Estimated by a model fitted to DFT

* rhombohedral LaAlO3, S(i)(+2): surrogate r2SCAN diffusion barrier 1.69 eV
* CdTe, +1 state of the Ge interstitial, zinc-blende: ML-r2SCAN migration energy 0.6 eV
* HfZrO4 (space group Pc), gold migration by the interstitial mechanism, ordered ferroelectric, charge +1: estimated r2SCAN energy barrier for diffusion (excluding formation) 1.3 eV
* Si3N4 (space group P63/m), carbon migration by the vacancy mechanism, β-phase, on N's site, paired with a vacancy of N, charge 0: estimated r2SCAN migration enthalpy 4.79 eV
* Al2O3 (space group C2/m), As on Al moving with a neighbouring V_Al with charge -1, θ-phase: estimated r2SCAN rate-limiting migration barrier 3.1 eV
* InP (space group F-43m), interstitially diffusing Pt [0], zinc-blende: ML-predicted HSE06 migration energy 0.74 eV
* AlAs (space group F-43m), diffusing S interstitials in the 0 charge state, zinc-blende: ML-estimated HSE06 energy barrier for diffusion (excluding formation) 1.36 eV
* GaAs (space group F-43m), S migration by the interstitial mechanism, zinc-blende, charge +1: ML-estimated r2SCAN migration barrier 1.14 eV
* ZrO2, substitutional As on the O sublattice diffusing with a O vacancy in charge state +3, monoclinic: estimated r2SCAN migration barrier 2.47 eV
* NiSi, In_Si-V_Si pair, orthorhombic: ML-estimated r2SCAN activation energy for migration 1.98 eV
* TiN (space group Fm-3m), C hopping via vacancies, rock-salt, on Ti's site, paired with a vacancy of Ti: ML-predicted r2SCAN activation energy for migration 3.2 eV
* TiO2 (space group P42/mnm), F_i, q = +1, rutile: estimated r2SCAN long-range migration barrier 1.5 eV
* SiGe (space group F-43m), vanadium migration by the interstitial mechanism, ordered zinc-blende, charge +2: ML-HSE06 migration barrier 1.52 eV
* rhombohedral LiTaO3, Se atom at an interstitial site in the +4 charge state: surrogate r2SCAN activation energy for migration 2.39 eV
* HfO2 (space group P21/c), interstitial Fe diffusion, monoclinic, charge +2: ML-estimated HSE06 migration energy 3.49 eV
* rhombohedral YOF, diffusing Br interstitials, q = +1: estimated HSE06 diffusion barrier 1.27 eV
* 3C-SiC, I_int with charge 0: ML-r2SCAN migration barrier 1.3 eV
* zinc-blende ZnTe, Hf_int [+2]: ML-r2SCAN activation energy for migration 1.36 eV
* C (space group Fd-3m), interstitially diffusing Sb [+3], diamond-cubic: surrogate r2SCAN migration barrier 5.08 eV
* In2O3 (space group Ia-3), mobile interstitial C in charge state +4, bixbyite: ML-estimated r2SCAN activation energy for migration 1.74 eV
* germanium, +2 state of the Te_Ge-V_Ge pair: ML-estimated r2SCAN kinetic barrier to long-range diffusion 1.39 eV
* Ga2O3 (space group C2/m), interstitial N atoms [-1], β-phase: ML-r2SCAN long-range migration barrier 1.3 eV
* AlN (space group P63mc), vacancy-mediated strontium diffusion, wurtzite, on Al's site, paired with a vacancy of Al, charge -4: estimated r2SCAN activation energy for migration 2.92 eV
* GeO2 (space group P3121), lutetium migration by the interstitial mechanism, α-quartz, charge +3: ML-r2SCAN migration barrier 0.63 eV
* In0.5Ga0.5As, with In and Ga in alternate (001) planes (the real alloy is mostly random), As-site F with an adjacent As vacancy carrying total charge -1: ML-estimated HSE06 rate-limiting migration barrier 2.39 eV
* CoSi2 (space group Fm-3m), Y hopping via vacancies, fluorite-type, on Co's site, paired with a vacancy of Co: ML-r2SCAN energy barrier for diffusion (excluding formation) 2.98 eV
* WSe2 (space group P63/mmc), S on interstitial sites, q = +2, bulk 2H: surrogate r2SCAN rate-limiting migration barrier 1.09 eV
* ZnO (space group P63mc), mobile interstitial Co in charge state 0, wurtzite: surrogate r2SCAN kinetic barrier to long-range diffusion 0.45 eV
* MgO, diffusing Ag interstitials with charge +2, rock-salt: ML-estimated r2SCAN migration enthalpy 0.79 eV
* Y2O3, Y-site Na with an adjacent Y vacancy in the -5 charge state, bixbyite: ML-HSE06 energy barrier for diffusion (excluding formation) 2.3 eV
* Y3Al5O12 (space group Ia-3d), -1 state of B_i, garnet: surrogate r2SCAN migration barrier 1.29 eV
* BN (space group P63/mmc), Se_N–V_N pair, q = +2, hexagonal: estimated r2SCAN kinetic barrier to long-range diffusion 5.51 eV